# Predictions of a model fitted to DFT for real and hypothetical materials (not first-principles results)

| Formula | Space group | Method | Square root of the mean-square Fermi velocity [×10⁵ m/s] |
|---|---|---|---|
| Ga$_3$La$_2$Ni$_4$ | Cmce | ML-r²SCAN | 2.63 |